Learned estimates of DFT results for materials that may not exist:

Sr$_2$BiYO$_5$ (Ima2) was studied in ML-HSE06, where its net magnetization equals 0.000 μB/atom.
Zr$_3$C$_2$Sb (P6$_3$/mmc) was studied in ML-r²SCAN, where its net magnetization equals 0.000 μB/atom.
Sc$_{12}$TiZn$_6$Ni$_9$ (P6$_3$/mcm) was studied in ML-r²SCAN, where its net magnetization equals 0.001 μB/atom.
Within ML-HSE06, NbFeSe$_4$ (P$\bar{4}$2$_1$m) is found to have a net magnetization of 0.000 μB/atom.
Within ML-r2SCAN+rVV10, ordered Hg$_{0.2}$Zn$_{0.8}$Te (I$\bar{4}$) is found to have a net magnetization of 0.000 μB/atom.
Ca2Ag2O3 (C2/m) was studied in ML-r²SCAN, where its net magnetization equals 0.000 μB/atom.
Within ML-r²SCAN, MnTi$_2$Te$_2$S$_2$ (C2/m) is found to have a net magnetization of 0.032 μB/atom.
Sr$_2$LaGaO (P4/mmm) was studied in ML-r2SCAN+rVV10, where its net magnetization equals 0.000 μB/atom.
Hf$_7$Si (P2$_1$/m) was studied in ML-r²SCAN, where its net magnetization equals 0.000 μB/atom.
Within ML-r²SCAN, Li$_3$SrN (Cmcm) is found to have a net magnetization of 0.001 μB/atom.
Within ML-HSE06+D3, ordered CdTe$_{0.75}$S$_{0.25}$ (Pmm2) is found to have a net magnetization of 0.000 μB/atom.
Within ML-r²SCAN, Sr$_2$Ti$_2$O$_5$ (P4$_2$/mmc) is found to have a net magnetization of 0.001 μB/atom.
Lu3Sc21C8N48 (P21/m) was studied in ML-r²SCAN, where its net magnetization equals 0.000 μB/atom.
Within ML-r2SCAN+rVV10, Pt$_8$Pd$_3$Sc$_5$ (R$\bar{3}$m) is found to have a net magnetization of 0.000 μB/atom.
Ni2ScNbO6 (R3) was studied in ML-r2SCAN+U, where its net magnetization equals 0.001 μB/atom.
HfCrBi (Pnma) was studied in ML-r²SCAN, where its net magnetization equals 0.001 μB/atom.